Properties predicted by machine learning for possibly hypothetical materials (not first-principles results):

## monoclinic ZrCaGeO5 (C2/c, No. 15)
ML-DFT (r2SCAN) results
high-frequency dielectric constant ε∞ (r2SCAN): 3.57

## LaAl0.75Sc0.25O3/KTa0.75Sb0.25O3 on BaSn0.25Ti0.75O3(001)
an ML model of a dielectric-dependent hybrid+SOC results
remark: this method failed a lab check
valence-band offset (LaAl0.75Sc0.25O3 minus KTa0.75Sb0.25O3): 0.28 eV

## trigonal La2PBr2 (P-3m1, No. 164)
ML-DFT (r2SCAN) results
predicted electronic band gap: 0.00 eV

## triclinic Sm3Si4Se6S6 (P-1, No. 2), evaluated at temperature T = 300 K
ML-r²SCAN+rVV10 results
isotopically pure lattice thermal conductivity: 0.90 W/(m K)